We used a machine-learned model to estimate what the named method would give for every value below; these are not calculations or measurements. Some random noise has been added.

Entry for the Ge3InV complex in Si (remark: all defects neutral): ML-estimated HSE06 total cluster binding energy = 3.3 eV.
In the ML-estimated HSE06 description of the complex formed when Al at an interstitial site joins the dopant-decorated vacancy Be4V in germanium, the incremental binding energy (separate cluster and interstitial minus the combined complex, all neutral) is 2.96 eV.
Q: What is the ML-estimated HSE06 neutral-interstitial binding energy for Cl at an interstitial site bound to a vacant site bordered by three Sn in substitutional positions in silicon? A: about 2.8 eV.
For the neutral binding energy (referenced to the two isolated neutral defects, positive if pairing is favoured) of Co on the B sublattice immediately neighbouring a single Ag atom replacing B in cubic BN, ML-estimated HSE06 yields 1.26 eV.
Density functional theory with ML-estimated HSE06 puts the neutral binding energy (referenced to the two isolated neutral defects, positive if pairing is favoured) for Ca at a site normally held by Ge adjacent to Cl at an interstitial site in germanium at 1.86 eV.
For the complex formed when interstitial Cu joins a monovacancy with two S substituted in its first shell in Ge (Fd-3m), we find the ML-estimated HSE06 neutral-interstitial binding energy to be 2.67 eV.
The pair stabilization energy (energy saved by combining two neutral defects into a neutral complex) that ML-estimated HSE06 assigns to the W_i defect and La substituting for Cd side by side in zinc-blende CdTe is 0.6 eV.
The short answer is that the ML-estimated HSE06 neutral binding energy (referenced to the two isolated neutral defects, positive if pairing is favoured) for the Zr_i defect and the Nb_i defect in adjacent positions in the rhombohedral LaAlO3 lattice is 2.0 eV.
With ML-estimated r2SCAN+rVV10, the impurity-modified work of separation for Bi(0001) in contact with NiSi(011) (MnP structure) across an interface containing Mn at an areal density of 12.1 nm^-2 (remark: this method has passed no lab check, and failed one on pairs that react) is 1.9 J/m2.
We consider the Al monovacancy and Ru occupying one Al site in adjacent positions in the wurtzite AlN lattice (remark: all defects neutral), for which the ML-estimated HSE06 binding energy is 1.75 eV.
ML-estimated r2SCAN puts the segregation energy (energy change on moving the dopant from inside the semiconductor to its most stable interface site) for ErSb on Si(110) with interstitial Zr at the interface (remark: an idealized interface) at -2.7 eV.
For Zn occupying one Si site at the buried interface of AuCu3-covered Si(001) (remark: an idealized interface), the minimum segregation energy (interface minus semiconductor interior, at the most favourable site) at the ML-estimated r2SCAN level of theory is -1.32 eV.
